Rough figures, taken from calculations and perturbed at random

Within approximate HSE06, a single F atom replacing O and an empty Hf lattice site side by side in polar orthorhombic HfO2 (remark: the host may rearrange around F_O–v_Hf(0); F_O–v_Hf can rearrange into a lower defect) is found to have a location of ε(0/-1) above the valence band edge of 1.41 eV. Within approximate HSE06, the first-neighbour pair formed by Si substituting for Al and the Mg_Al substitutional defect in alpha-Al2O3 (space group R-3c) (remark: some electrons of Mg_Al–Si_Al(-4) may be the host's own) is found to have a -2/-4 level, VBM-referenced of 8.31 eV.